compound & symmetry & case & functional & remark & result \\
\hline
Ba2P6O17 & P21 & - & ML-r2SCAN shifted to the HSE06 gap & - & η_max of an ideal 0.5 μm thick solar cell (direct transitions only) 0.0 % \\
ZrH2(101) deposited on InSe(0001) [P63/mmc] & - & - & ML-r2SCAN+rVV10 & - & interface dipole barrier -0.77 eV \\
Nd3Al9Si2B2 & Cmcm & - & ML-DFT-r2SCAN & - & ε2^inter(0.75 eV) 52 \\
BaYAgSe3 & Cmcm & Cu interstitial defect, in the growth that favours it most & ML-r2SCAN+rVV10 with HSE06 band edges & further charges may be stable & defect formation energy of the -1 charge state for EF at the valence band edge 3.92 eV \\
C2/c LuNbO4(010) on F-43m AlP(111)A & - & - & ML-r2SCAN+rVV10 & - & d_min (film–substrate) 1.87 Å \\
Na3P & P63/mmc & - & ML-r2SCAN+rVV10 shifted to the HSE06 gap & - & real part of the refractive index at 589 nm with the electric field perpendicular to c 2.93 \\
AgSCN & P63mc & - & ML-DFT-r2SCAN & - & maximum e31,f of a clamped film 0.113 C/m² \\
Co4Ni7Ge6B3 & C2 & - & ML-DFT-r2SCAN & - & solar absorptance at zero transmittance 45.8 % \\